Surrogate-model predictions

When a pair made of O-site F and interstitial K in θ-Al2O3 is calculated with estimated HSE06 (remark: shallow levels aren't counted), the (0/2+) transition level above the valence band is 5.15 eV.
When a pair made of interstitial F and interstitial N in polar orthorhombic HfO2 in Pca21, No. 29 is calculated with ML-predicted HSE06 (remark: shallow levels aren't counted), the (1+/2+) double donor level above the valence band is 1.56 eV.
We ran ML-predicted HSE06 on Al on Si's site next to Al on Si's site in 3C-SiC in F-43m (remark: shallow levels aren't counted) and found that its (2-/1-) double acceptor level above the valence band is 0.88 eV.
We ran surrogate HSE06 on Hf on Al's site next to K on Al's site in wurtzite AlN in P63mc (remark: shallow levels aren't counted) and found that its (0/1+) donor level above the valence band is 1.27 eV.
We ran ML-predicted HSE06 on Re on Zr's site next to Ti on Zr's site in monoclinic ZrO2 in P21/c (remark: shallow levels aren't counted) and found that its (3-/2-) triple acceptor level above the valence band is 5.01 eV.
We ran ML-estimated HSE06 on a pair made of O-site Cl and O-site S in HfSiO4 in I41/amd, No. 141 (remark: shallow levels aren't counted) and found that its (1-/1+) transition level above the valence band is 5.92 eV.
When a pair made of O-site As and O-site Br in monoclinic Ga2O3 is calculated with ML-estimated HSE06 (remark: shallow levels aren't counted), the (4+/6+) transition level above the valence band is 0.76 eV.
We ran estimated HSE06 on a pair made of Si-site F and interstitial Cu in zinc-blende SiGe (an ordered alloy) (remark: shallow levels aren't counted) and found that its (1-/0) acceptor level above the valence band is 0.98 eV.
We ran ML-estimated HSE06 on a pair made of a substitutional As atom and interstitial Co in C in Fd-3m, No. 227 (remark: shallow levels aren't counted) and found that its (0/1+) donor level above the valence band is 2.9 eV.
We ran ML-estimated HSE06 on interstitial Li next to interstitial Mn in diamond cubic Si in Fd-3m (remark: shallow levels aren't counted) and found that its (1+/2+) double donor level above the valence band is 0.62 eV.
We ran surrogate HSE06 on a pair made of In-site Re and O-site S in bixbyite In2O3 (remark: shallow levels aren't counted) and found that its (3+/4+) transition level above the valence band is 1.29 eV.
We ran ML-HSE06 on Y on Zn's site next to interstitial Fe in wurtzite ZnO in P63mc (remark: shallow levels aren't counted) and found that its (1+/2+) double donor level above the valence band is 1.91 eV.
When a pair made of Zr-site Al and Hf-site Sr in ZrHfO4 in Pc, No. 7 (an ordered alloy) is calculated with ML-HSE06 (remark: shallow levels aren't counted), the (0/1+) donor level above the valence band is 0.73 eV.
When a pair made of Ti-site Li and Ti-site Na in rutile TiO2 in P42/mnm, No. 136 is calculated with ML-estimated HSE06 (remark: shallow levels aren't counted), the (4-/2-) transition level above the valence band is 1.02 eV.
We ran ML-HSE06 on a pair made of Sc-site Re and interstitial H in cubic Sc2O3 (remark: shallow levels aren't counted) and found that its (0/1+) donor level above the valence band is 3.49 eV.
We ran ML-predicted HSE06 on a pair made of Si-site Ga and Si-site Sr in quartz (SiO2) in P3221, No. 154 (remark: shallow levels aren't counted) and found that its (0/1+) donor level above the valence band is 1.25 eV.
When a pair made of Ga-site Mo and interstitial Li in wurtzite GaN is calculated with ML-HSE06 (remark: shallow levels aren't counted), the (0/1+) donor level above the valence band is 3.03 eV.
When a pair made of B-site La and N-site P in h-BN in P63/mmc, No. 194 is calculated with surrogate HSE06 (remark: shallow levels aren't counted), the (1+/2+) double donor level above the valence band is 1.25 eV.